Estimates, from a fitted model

Columns: ML-estimated enthalpy of formation from the elements [eV/atom]; ML-estimated mean atomic volume [Å³]
TaTeSe, -0.66, 24
Cs3Na(WO4)2, -2.3, 20
NiGeH6 (R-3m), 0.15, 9.1
La4Ir3 (I-43d), -0.69, 26
YGe3, -0.53, 19.8
BaRh2O4, -1.6, 13.7
SrNa2Ag4O4, -1.1, 16.6
Ho3Te5, -1.5, 31